At the ML-r2SCAN meta-GGA level, ScAl3O (space group P4/nmm) shows a shear modulus G of 53 GPa.
At the ML-r2SCAN meta-GGA level, intermetallic La4PdSn8 (space group Pmm2) shows a bulk modulus K of 59 GPa.
At the ML-r2SCAN meta-GGA level, amorphous S58K32P10 oxide (remark: a learned potential made the glass) shows a static dielectric constant of 6.18.
According to ML-r²SCAN+rVV10 with HSE06 band edges, LaAlO3 (0001) [R-3c] deposited on GaSb (110) [F-43m] has a hole barrier from LaAlO3 into GaSb of -3.88 eV.